Estimated by a model fitted to DFT

Crystal  Method  Remark  Interface separation energy [J m⁻²]
Fm-3m Al(110) on Pbcm CaNb2O4(100)  ML-predicted r2SCAN+rVV10  this method failed a lab check: work of separation  1.44
P6$_{3}$/mmc Tb (10$\bar{1}$0) covered by P6$_{3}$/mmc Nb$_{2}$GaC (0001)  ML-predicted r2SCAN+rVV10  -  3.24